Estimated by a model fitted to DFT

At the ML-estimated r2SCAN+rVV10 level, hexagonal NbN(101̄0)/body-centered cubic Na(110) shows a work of separation (WoS) of 1.38 J/m². At the ML-estimated r2SCAN+rVV10 level, Cm InGa3N4(010) [wurtzite (11-20)] on P63mc ZnO(11-20) shows a work of separation (WoS) of 3.35 J/m². According to ML-estimated r2SCAN+rVV10, cubic YZn(110)/bixbyite Dy₂O₃(110) (remark: this method failed a lab check: work of separation) has a work of separation (WoS) of 1.81 J/m². At the ML-estimated r2SCAN+rVV10 level, tetragonal Mo₂B(211)/CsCl-type ErMg(100) shows a work of separation (WoS) of 3.37 J/m². At the ML-estimated r2SCAN+rVV10 level, TiO₂(101) [I4₁/amd]/orthorhombic NaAlF₄(010) shows a work of separation (WoS) of 0.45 J/m². At the ML-estimated r2SCAN+rVV10 level, hexagonal Pt₂Ge(101̄0)/MgCu2-type ScNi₂(100) shows a work of separation (WoS) of 4.67 J/m². According to ML-estimated r2SCAN+rVV10, a film of Cu(001) on rock salt-structured CaO(001) (remark: this method failed a lab check: a work of adhesion's change between two substrates) has an interfacial cleavage energy of 0.89 J/m². At the ML-estimated r2SCAN+rVV10 level, tetragonal CoSn₂(101)/hexagonal Zn(101̄0) shows a work of separation (WoS) of 1.3 J/m². At the ML-estimated r2SCAN+rVV10 level, P4/mmm CoPt(001) on Pm-3m SrTiO3(100) (remark: this method failed a lab check: work of separation) shows a work of separation (WoS) of 2.97 J/m². According to ML-estimated r2SCAN+rVV10, Fm-3m Au(110) on R-3m RbHoS2(11-20) (remark: this method failed a lab check: work of separation) has a work of separation (WoS) of 1.04 J/m². At the ML-estimated r2SCAN+rVV10 level, trigonal HfTe₂(0001)/cubic ScAl₃(111) shows a work of separation (WoS) of 0.68 J/m². According to ML-estimated r2SCAN+rVV10, P21/m HfSe3(10-1) on P42/nmc HfO2(001) has a work of separation (WoS) of 0.82 J/m². At the ML-estimated r2SCAN+rVV10 level, hexagonal Co(101̄1)/tetragonal ZrSiSe(001) shows a work of separation (WoS) of 1.44 J/m². At the ML-estimated r2SCAN+rVV10 level, cubic Ir(110)/orthorhombic SnS(100) (remark: this method failed a lab check: work of separation) shows a work of separation (WoS) of 2.47 J/m². According to ML-estimated r2SCAN+rVV10, Fm-3m Mg2Ge(110) on I-42d AgGaTe2(110) has a work of separation (WoS) of 1.38 J/m². According to ML-estimated r2SCAN+rVV10, a film of Co(0001) on scheelite-structured HfGeO₄(112) (remark: this method failed a lab check: a work of adhesion's change between two substrates) has an interfacial cleavage energy of 1.9 J/m². At the ML-estimated r2SCAN+rVV10 level, a film of Pt(111) on C40-structured VSi₂(112̄1) (remark: this method has passed no lab check, and failed one on pairs that react) shows an interfacial cleavage energy of 4.64 J/m². At the ML-estimated r2SCAN+rVV10 level, fcc Cu(111)/tetragonal ZnSiAs₂(110) (remark: this method failed a lab check: work of separation) shows a work of separation (WoS) of 1.85 J/m². At the ML-estimated r2SCAN+rVV10 level, cubic MgAg(100)/hexagonal MgB₂(101̄1) shows a work of separation (WoS) of 1.75 J/m². At the ML-estimated r2SCAN+rVV10 level, P63mc MoN(10-10) on Pnma CaZrO3(010) (remark: this method failed a lab check: work of separation) shows a work of separation (WoS) of 2.63 J/m². At the ML-estimated r2SCAN+rVV10 level, cubic Pd₁₃Te₃(111)/NaCl-type InTe(111) shows a work of separation (WoS) of 2.5 J/m². According to ML-estimated r2SCAN+rVV10, Fm-3m ScSb(100) on P-6m2 WC(11-20) has a work of separation (WoS) of 2.24 J/m². According to ML-estimated r2SCAN+rVV10, Fd-3m ScNi2(111) on P3121 Se(10-10) (remark: this method failed a lab check: work of separation) has a work of separation (WoS) of 4.15 J/m². According to ML-estimated r2SCAN+rVV10, orthorhombic ScAlN₂(110) [wurtzite (10-10)]/rhombohedral AlF₃(101̄4) has a work of separation (WoS) of 2.43 J/m².